Machine-learning estimates, not calculations

ML-estimated r2SCAN+rVV10 run on tetragonal FeNi(001) on hexagonal Hf₅Ge₃(0001) finished: interface separation energy = 3.62 J/m²
ML-estimated r2SCAN+rVV10 run on D022 NbGa₃(112) on tetragonal PtS(112) (remark: this method failed a lab check: work of separation) finished: interface separation energy = 2.14 J/m²
ML-estimated r2SCAN+rVV10 run on cubic NiAl(110) on tetragonal Ti₅Te₄(110) finished: interface separation energy = 1.09 J/m²
ML-estimated r2SCAN+rVV10 run on Pd(001) on Sr-ended SrZrO3(101) (orthorhombic perovskite structure) (remark: this method failed a lab check: a work of adhesion's change between two substrates) finished: work of interfacial separation per unit area = 1.27 J/m²
ML-estimated r2SCAN+rVV10 run on film of Rh(001) on CaMoO₄(112) (remark: this method failed a lab check: a work of adhesion's change between two substrates) finished: work of interfacial separation per unit area = 1.08 J/m²
ML-estimated r2SCAN+rVV10 run on rutile RuO₂(100) on tetragonal ZnSiAs₂(110) (remark: this method failed a lab check: work of separation) finished: interface separation energy = 1.72 J/m²
ML-estimated r2SCAN+rVV10 run on rhombohedral RbTbSe₂(0001) on cubic GeTe(111) finished: interface separation energy = 0.54 J/m²
ML-estimated r2SCAN+rVV10 run on hexagonal Ti₂InN(0001) on rhombohedral B₆P(011̄2) (remark: this method failed a lab check: work of separation) finished: interface separation energy = 5.34 J/m²
ML-estimated r2SCAN+rVV10 run on tetragonal LaOBr(001) on cubic Si(110) finished: interface separation energy = 0.24 J/m²
ML-estimated r2SCAN+rVV10 run on cubic CoAl(100) on L12 HfIr₃(100) finished: interface separation energy = 6.92 J/m²
ML-estimated r2SCAN+rVV10 run on I4/mmm TaNi2(001) on I-42d AgInS2(101) (remark: this method failed a lab check: work of separation) finished: interface separation energy = 2.32 J/m²
ML-estimated r2SCAN+rVV10 run on fcc Ni(111) on cubic GaN(110) (remark: this method failed a lab check: work of separation) finished: interface separation energy = 2.25 J/m²
ML-estimated r2SCAN+rVV10 run on L12 ThRh₃(111) on orthorhombic RuSb₂(010) (remark: this method failed a lab check: work of separation) finished: interface separation energy = 2.43 J/m²
ML-estimated r2SCAN+rVV10 run on tetragonal Ti₅Se₄(100) on cubic ScF₃(110) (remark: this method failed a lab check: work of separation) finished: interface separation energy = 0.76 J/m²
ML-estimated r2SCAN+rVV10 run on cubic FeRh(110) on rhombohedral Al₄C₃(0001) (remark: this method failed a lab check: work of separation) finished: interface separation energy = 1.98 J/m²
ML-estimated r2SCAN+rVV10 run on cubic YbHg(110) on hexagonal CdSe(112̄0) (remark: this method failed a lab check: work of separation) finished: interface separation energy = 1.39 J/m²
ML-estimated r2SCAN+rVV10 run on tetragonal V₈N(110) on hexagonal Tm(0001) finished: interface separation energy = 3.4 J/m²
ML-estimated r2SCAN+rVV10 run on Pnma Sb2S3(101) on Pnma Na2S5(011) finished: interface separation energy = 0.3 J/m²
ML-estimated r2SCAN+rVV10 run on P4/nmm CuMnAs(001) on I-4 Cu2ZnSnS4(100) (remark: this method failed a lab check: work of separation) finished: interface separation energy = 1.94 J/m²
ML-estimated r2SCAN+rVV10 run on fcc Au(100) on cubic PbTiO₃(100) (remark: this method failed a lab check: work of separation) finished: interface separation energy = 0.88 J/m²
ML-estimated r2SCAN+rVV10 run on L10 MnPt(110) on cubic Ir(111) finished: interface separation energy = 4.56 J/m²
ML-estimated r2SCAN+rVV10 run on P4/mmm MnIr(110) on Pnma IrSi(011) finished: interface separation energy = 3.87 J/m²
ML-estimated r2SCAN+rVV10 run on Pnnm PtGe2(110) on Cmcm YGe3(001) finished: interface separation energy = 1.56 J/m²
ML-estimated r2SCAN+rVV10 run on film of Nb(110) on diamond-type C(111) (remark: this method failed its lab check) finished: work of interfacial separation per unit area = 2.98 J/m²
ML-estimated r2SCAN+rVV10 run on Pm-3m ThTe(100) on Fd-3m LuIr2(100) finished: interface separation energy = 4.56 J/m²
ML-estimated r2SCAN+rVV10 run on L21 Co₂FeAl(110) on CsCl-type TbZn(110) finished: interface separation energy = 3.2 J/m²
ML-estimated r2SCAN+rVV10 run on α-Pa(101) on rhombohedral Sr₂NBr(101̄1) (remark: this method failed a lab check: work of separation) finished: interface separation energy = 1.75 J/m²
ML-estimated r2SCAN+rVV10 run on hexagonal YB₂(101̄1) on fcc Pt(100) finished: interface separation energy = 4.61 J/m²
ML-estimated r2SCAN+rVV10 run on tetragonal YSi₂(001) on CsCl-type SmRh(110) finished: interface separation energy = 2.89 J/m²
ML-estimated r2SCAN+rVV10 run on cubic NdSe(100) on tetragonal HfH₂(101) finished: interface separation energy = 1.2 J/m²
ML-estimated r2SCAN+rVV10 run on Pm-3m LaMg(111) on P6/mmm NbAu2(10-10) finished: interface separation energy = 3.7 J/m²
ML-estimated r2SCAN+rVV10 run on cubic LaSb(100) on antiperovskite Ti₃InN(100) finished: interface separation energy = 1.48 J/m²